A fitted model's guesses for materials that may not exist (not first-principles results)

ML-r²SCAN run on Mn3Pd on a-SiO2 (remark: a learned potential made the glass; this method failed a lab check) finished: Φm,eff = 4.39 eV